1. amorphous SnTeS (atomic ratio Sn:Te:S = 21:37:42): ML-r²SCAN+rVV10 (remark: a learned potential made the glass) formation energy -0.1 eV/atom
2. amorphous B52Si28Ca20 oxide: ML-r²SCAN+rVV10 (remark: a learned potential made the glass) formation energy -2.8 eV/atom
3. amorphous In–Sn–Si–O (13.9 at.% In, 11.4 at.% Sn, 10.3 at.% Si and 64.3 at.% O): ML-r²SCAN+rVV10 (remark: a learned potential made the glass) formation energy -2.1 eV/atom
4. amorphous SiB0.109C0.382N0.327 (density 2.284 g/cm³): ML-r²SCAN+rVV10 (remark: a learned potential made the glass) formation energy 0.0 eV/atom